However they are worded, all statements below give machine-learned estimates of the named method's results, not calculations or measurements. Some random noise has been added.

Using ML-DFT-HSE06, we find that the overall binding energy for a vacancy whose nearest neighbours include two Si in diamond-cubic Ge (Fd-3m) (remark: all defects neutral) is -0.3 eV.
When the complex formed when Ta at an interstitial site joins the dopant-decorated vacancy ZnV in Si is treated with ML-DFT-HSE06, the neutral-interstitial binding energy is 2.7 eV.
Note that the ML-DFT-HSE06 binding energy for neutral defects (positive if bound) for Al on Ge's site next to Zr on Si's site in zinc-blende SiGe (F-43m, an ordered alloy) is about 0.5 eV.
ML-DFT-HSE06 predicts the interstitial-to-cluster binding energy for a single F interstitial bound to the Te3V cluster in Ge (remark: all defects neutral) to be 1.86 eV.
The ML-DFT-HSE06 result for the incremental binding energy (separate cluster and interstitial minus the combined complex, all neutral) of the vacancy-centred C4V cluster in diamond cubic Si (Fd-3m) after capturing the Fe interstitial is 1.6 eV.
For Ag on Ge's site next to Br on Si's site in zinc-blende SiGe (F-43m, an ordered alloy), ML-DFT-HSE06 gives the E<sub>b</sub> (> 0 is attractive) for neutral defects as about 2.41 eV.
For a system consisting of the dopant-decorated vacancy S3PV in diamond-cubic Ge (Fd-3m), the ML-DFT-HSE06 total association energy (energy released when the vacancy and all dopants come together, all species neutral) is 7.65 eV.
As for the defect in diamond-cubic Ge (Fd-3m) made by adding interstitial Pd to the vacancy-dopant cluster BeV, the incremental binding energy (separate cluster and interstitial minus the combined complex, all neutral) with ML-DFT-HSE06 comes out at 3.1 eV.
Result for Pd$_\text{i}$-Nb$_\text{Si}$ in zinc-blende Si$_{0.5}$Ge$_{0.5}$ (ordered mixed crystal), ML-DFT-HSE06 level, pairing energy (neutral defects, energy cost of separating the pair): about 0.78 eV.
In ML-DFT-HSE06, the binding energy of the complex (neutral pair from neutral constituents, positive if bound) associated with the Sc-In pair (Sc$_{i}$–In$_{Si}$) in Si is 2.14 eV.
Using ML-DFT-HSE06, we find that the complex binding energy for neutral defects (positive if bound) for a nearest-neighbor Na_i–Cr_Si pair in elemental silicon is 1.7 eV.
Turning to the defect in Si made by adding the Ni interstitial to a vacancy decorated with two Sn on adjacent substitutional sites, the ML-DFT-HSE06 neutral-interstitial binding energy amounts to 2.5 eV.
The value we adopt for the ML-DFT-HSE06 binding energy (positive if they attract) (between neutral defects) of Mg<sub>Si</sub>–Mn<sub>Si</sub> in zinc-blende SiGe (ordered alloy) is about 0.54 eV.
Within ML-DFT-HSE06, the total neutral-cluster binding energy for a vacancy whose nearest neighbours include two C and one Sn in diamond-cubic Ge (Fd-3m) comes to 0.9 eV.
